Machine-learning estimates, not calculations

When the P_O–Cu_i center in θ-Al2O3 is calculated with surrogate DFT-HSE06, the binding energy (positive if they attract) (P_O(+3) + Cu_i(+2) → P_O–Cu_i(+5)) is -1.82 eV.